Estimated by a model fitted to DFT

Crystal	Method	Remark	Result
P63/mmc Cr2AlC(10-10) on P-4m2 AlInAs2(100) [zincblende (110)]	estimated r2SCAN+rVV10	this method failed a lab check: work of separation	work of interfacial separation 1.17 J m⁻²
cubic Sc3InN(110) deposited on fcc Pb(110)	estimated r2SCAN+rVV10	-	work of interfacial separation 1.69 J m⁻²
orthorhombic PtSi(101) deposited on tetragonal AgAuF4(110)	estimated r2SCAN+rVV10	this method failed a lab check: work of separation	work of interfacial separation 1.51 J m⁻²
Fm-3m Ir(110) on P6/mmm MgB2(10-10)	estimated r2SCAN+rVV10	-	work of interfacial separation 5.76 J m⁻²
I4/mmm Y2BiO2(001) on Fm-3m CaTe(100)	estimated r2SCAN+rVV10	this method failed a lab check: work of separation	work of interfacial separation 0.82 J m⁻²
L12 ThRh3(111) deposited on cubic CoSi2(111)	estimated r2SCAN+rVV10	-	work of interfacial separation 3.73 J m⁻²
hexagonal VB2(10-11) deposited on antifluorite Rh2P(100)	estimated r2SCAN+rVV10	-	work of interfacial separation 4.44 J m⁻²
tetragonal Zr2Ni(110) deposited on rhombohedral ScBO3(10-11)	estimated r2SCAN+rVV10	this method failed a lab check: work of separation	work of interfacial separation 1.19 J m⁻²
cubic Ti2C(100) deposited on orthorhombic PtGeSe(100)	estimated r2SCAN+rVV10	this method failed a lab check: work of separation	work of interfacial separation 2.74 J m⁻²
Tl(0001) on In2O3(0001) (corundum structure)	estimated r2SCAN+rVV10	this method failed a lab check: a work of adhesion's change between two substrates	work of separation (WoS) 1.08 J m⁻²
film of Ir(111) on Si-terminated La2SiO5(010)	estimated r2SCAN+rVV10	this method failed a lab check: a work of adhesion's change between two substrates	work of separation (WoS) 1.07 J m⁻²
bcc Cr(110) deposited on orthorhombic BaBr2(001)	estimated r2SCAN+rVV10	this method failed a lab check: work of separation	work of interfacial separation 0.76 J m⁻²
orthorhombic BaI2(100) deposited on rock-salt CdO(100)	estimated r2SCAN+rVV10	-	work of interfacial separation 0.28 J m⁻²
P63/mmc Tl(10-11) on Fm-3m ZrC(100)	estimated r2SCAN+rVV10	-	work of interfacial separation 1.16 J m⁻²
CsCl-type YbPd(110) deposited on fcc Pt(111)	estimated r2SCAN+rVV10	-	work of interfacial separation 3.55 J m⁻²
film of K(110) on HfGeO4(001)	estimated r2SCAN+rVV10	this method failed a lab check: a work of adhesion's change between two substrates	work of separation (WoS) 0.73 J m⁻²